Properties predicted by machine learning for known or invented materials (not first-principles results):

ML-r2SCAN+rVV10 predicts that orthorhombic HgLaBaSe<sub>3</sub> in Pnma has an effective hole mass along the crystallographic c axis of 2.19 m_e.
ML-r2SCAN+U predicts that monoclinic MoTaF<sub>5</sub> in C2/c has an effective hole mass along the crystallographic c axis of 1.51 m_e.
ML-DFT (r2SCAN) gives orthorhombic Sc<sub>3</sub>La<sub>5</sub>O<sub>12</sub> in I2<sub>1</sub>2<sub>1</sub>2<sub>1</sub> an effective hole mass along the crystallographic c axis of 5.3 m_e.
ML-DFT (r2SCAN) gives orthorhombic FrHGe<sub>2</sub>O<sub>5</sub> in Pnma an effective hole mass along the crystallographic c axis of 15.2 m_e.
ML-DFT (r2SCAN) gives trigonal VCdSbO<sub>6</sub> in P-31c an effective hole mass along the crystallographic c axis of 2.28 m_e.
ML-r2SCAN+rVV10 predicts that monoclinic MoB<sub>2</sub>O<sub>6</sub> in C2/c has an effective hole mass along the crystallographic c axis of 1.36 m_e.
ML-DFT (r2SCAN) predicts that monoclinic MoZnNb<sub>4</sub>Sr<sub>4</sub>O<sub>18</sub> in P2/m has an effective hole mass along the crystallographic c axis of 5.7 m_e.
ML-r2SCAN+rVV10 predicts that orthorhombic Cd<sub>2</sub>SrI<sub>6</sub> in Cmc2<sub>1</sub> has an effective hole mass along the crystallographic c axis of 2.18 m_e.
ML-DFT (r2SCAN) gives monoclinic K<sub>2</sub>Rb<sub>2</sub>B<sub>10</sub>O<sub>17</sub> in C2/c an effective hole mass along the crystallographic c axis of 7.8 m_e.
ML-r2SCAN+rVV10 predicts that C11H13F3O7 in P21 has an effective hole mass along the crystallographic c axis of 11.9 m_e.
ML-r2SCAN+U predicts that monoclinic Mo<sub>2</sub>ScZn<sub>3</sub>O<sub>9</sub> in Cm has an effective hole mass along the crystallographic c axis of 4.7 m_e.
ML-r2SCAN+rVV10 gives orthorhombic Gd<sub>2</sub>BaTe<sub>4</sub> in Pnma an effective hole mass along the crystallographic c axis of 1.05 m_e.
ML-DFT (r2SCAN) predicts that trigonal FeCdLiF<sub>6</sub> in P-31c has an effective hole mass along the crystallographic c axis of 5.3 m_e.
ML-DFT (r2SCAN) gives Ca6IrO12 in R-3 an effective hole mass along the crystallographic c axis of 8.9 m_e.
ML-r2SCAN+rVV10 predicts that tetragonal TlK<sub>2</sub>Br<sub>5</sub> in I4mm has an effective hole mass along the crystallographic c axis of 2.91 m_e.
ML-DFT (r2SCAN) gives RbScCr2O8 in Pnma an effective hole mass along the crystallographic c axis of 14.8 m_e.
ML-r2SCAN+rVV10 gives Cs2TlBr5 in I4mm an effective hole mass along the crystallographic c axis of 3.5 m_e.
ML-DFT (r2SCAN) predicts that rhombohedral NiBi<sub>2</sub>GeO<sub>6</sub> in R3 has an effective hole mass along the crystallographic c axis of 6.0 m_e.
ML-DFT (r2SCAN) gives orthorhombic Ba<sub>2</sub>Sb<sub>2</sub>O<sub>5</sub> in Pnma an effective hole mass along the crystallographic c axis of 1.33 m_e.
ML-DFT (r2SCAN) gives orthorhombic PaBa<sub>2</sub>NaO<sub>5</sub> in Immm an effective hole mass along the crystallographic c axis of 3.1 m_e.
ML-r2SCAN+U predicts that orthorhombic MoZrMn<sub>2</sub>O<sub>8</sub> in Cmmm has an effective hole mass along the crystallographic c axis of 1.65 m_e.
ML-DFT (r2SCAN) predicts that Sr16Al2Te5Rh14O35 in P1 has an effective hole mass along the crystallographic c axis of 2.80 m_e.
ML-DFT (r2SCAN) gives monoclinic HfAgRbTe<sub>3</sub> in P2<sub>1</sub>/m an effective hole mass along the crystallographic c axis of 1.02 m_e.
ML-r2SCAN+rVV10 predicts that rhombohedral Ca<sub>3</sub>K<sub>7</sub>I<sub>9</sub>Br<sub>4</sub> in R-3c has an effective hole mass along the crystallographic c axis of 4.6 m_e.
ML-r2SCAN+rVV10 predicts that orthorhombic Bi<sub>2</sub>ZnNa<sub>4</sub> in C222<sub>1</sub> has an effective hole mass along the crystallographic c axis of 0.54 m_e.
ML-r2SCAN+rVV10 predicts that monoclinic TlKSe in Pm has an effective hole mass along the crystallographic c axis of 0.65 m_e.
ML-DFT (r2SCAN) predicts that LiLa2Ti2TaO10 in P4mm has an effective hole mass along the crystallographic c axis of 9.4 m_e.
ML-r2SCAN+U predicts that monoclinic HfMnLa<sub>2</sub>O<sub>6</sub> in P2<sub>1</sub>/c has an effective hole mass along the crystallographic c axis of 6.3 m_e.
ML-r2SCAN+U predicts that K3MnF7 in P4/mbm has an effective hole mass along the crystallographic c axis of 15.4 m_e.
ML-r2SCAN+U gives orthorhombic AlMnBa<sub>2</sub>O<sub>5</sub> in Ima2 an effective hole mass along the crystallographic c axis of 2.50 m_e.
ML-r2SCAN+rVV10 predicts that triclinic Li<sub>2</sub>Rb<sub>2</sub>KH<sub>2</sub>Se<sub>2</sub>S<sub>3</sub> in P-1 has an effective hole mass along the crystallographic c axis of 1.92 m_e.
ML-DFT (r2SCAN) predicts that orthorhombic SnCa<sub>3</sub>N<sub>4</sub> in Pnma has an effective hole mass along the crystallographic c axis of 2.08 m_e.